These calculated values have been blurred a little, so none is exact.

Q: What is the approximate r²SCAN metastable transition level above valence band (-7/-8) for Al on Hf's site next to Ti on Hf's site in HfO2 (Pca21) (remark: Al_Hf–Ti_Hf(-8) may not be converged; some electrons of Al_Hf–Ti_Hf(-8) may be the host's own)? A: 4.87 eV.
With the approximate HSE functional, the metastable transition level above valence band (-1/-2) for the (Zr_La–Si_La) defect complex in hexagonal La2O3 (P-3m1) (remark: the host may rearrange around Si_La–Zr_La(-2)) works out to about 4.98 eV.
System: the (H_i–F_O) defect complex in sinoite (Si2N2O); functional: approximate r²SCAN; metastable transition level above valence band (+2/+1): 2.48 eV.
Property: metastable transition level above valence band (+4/+3); system: the (Vac_O–Vac_O) defect complex in rutile TiO2 (P42/mnm) (remark: sensitive to the host's soft mode; v_O–v_O(+4) may not be converged); approximate HSE value: about 2.9 eV.
Modelling the (Mg_Ti–Mg_Ti) defect complex in antiferrodistortive TiSrO3 (remark: sensitive to the host's soft mode; the perfect host can distort, which the reference lacks) with approximate HSE, one finds that the metastable transition level above valence band (-3/-4) is about 0.5 eV.
With exchange and correlation described by approximate HSE, the metastable transition level above valence band (+2/+1) for the (Y_Ti–N_O) defect complex in anatase TiO2 is 1.72 eV.
If you need the metastable transition level above valence band (+1/0) for a vacancy of O next to interstitial H in ZrSiO4 (I41/amd) (remark: the atom fills the vacancy), approximate HSE gives about 5.8 eV.
As for the (Vac_Ga–Sn_In) defect complex in ZnGaInO4 (P2/m, long-range-ordered alloy) (remark: the host may rearrange around Sn_In–v_Ga(+1)), the metastable transition level above valence band (+1/0) with approximate HSE comes out at 1.59 eV.
Turning to the (O_i–Ge_Al) defect complex in corundum (Al2O3), the approximate HSE metastable transition level above valence band (0/-1) amounts to about 3.43 eV.
The entry for Si on Sc's site next to Si on Sc's site in cubic Sc2O3 (Ia-3) records the approximate r²SCAN metastable transition level above valence band (0/-1) as about 4.9 eV.
[approximate r²SCAN] The metastable transition level above valence band (-2/-3) for the (N_O–Mg_Hf) defect complex in polar orthorhombic HfO2 (Pca21) is 1.8 eV.
The metastable transition level above valence band (-1/-2) that approximate HSE assigns to Mg on Zn's site next to a vacancy of Ga in InGaZnO4 (P2/m, an ordered alloy) is 1.80 eV.
